crystal	symmetry	system	functional	remark	result
Y5BiB2	I4/mcm	-	ML-r²SCAN	-	maximum plasma energy ħω_p 1.96 eV
P4RuAu3	P4/mmm	-	ML-r²SCAN	-	absorption cross section per unit volume of a small sphere in water from 700 to 1350 nm 4.51 μm²/μm³
copper oxyselenite-II	-	-	ML-r²SCAN and HSE06	-	ionic contribution to the dielectric constant 2.89
Pd4Be7Si	P-3m1	-	ML-r²SCAN	-	cohesive energy per atom 4.33 eV atom⁻¹
Cs2SrSb4O12	R-3	-	ML-r²SCAN+rVV10	-	DOS effective mass m*_DOS (holes) 13.9 m_e
BaNi2B2	Fddd	-	ML-r²SCAN	-	optical reflectivity R at 650 nm 48.1 %
KNd2NbO6	C2/m	at 300 K	ML-r²SCAN	-	cutoff frequency for 90% of the phonon heat transport 154 cm⁻¹
Ba6La3MgPt16Au2Se	P1	-	ML-r²SCAN	-	visible transmittance T_vis at a film thickness of 10 nm 27.9 %
CsNaAlCd2Sb3As2	Fdd2	-	ML-HSE	-	estimated Eg^dir 1.12 eV
BeZnSn2As4	I-4	aluminum incorporated on the tin sublattice (Al_Sn)	ML-HSE	further charges may be stable	(0/-) thermodynamic transition level below the conduction band edge 1.11 eV
Fe3GeSn5	P6/mmm	-	ML-r²SCAN	-	Q_LSP (−ε′/ε″) at 633 nm 0.21
Cr4B3	Pnma	-	ML-r²SCAN	-	visible transmittance T_vis at a film thickness of 10 nm 19.0 %
SrRhBi2	P4/nmm	-	ML-r²SCAN+rVV10	-	width of the photon-energy range with hyperbolic dispersion 0.336 eV
MnAl16Fe3C8	C2	-	ML-r²SCAN	-	current spin polarization -8 %
Ti8V6Te10Rh9	Cmmm	-	ML-r²SCAN	-	ρλ along the worst axis 132 ×10⁻¹⁶ Ω m²
rhombohedral Ba3W2O9(01-12) grown on cubic In2O3(110)	-	-	ML-r²SCAN+rVV10	-	interface dipole barrier -0.24 eV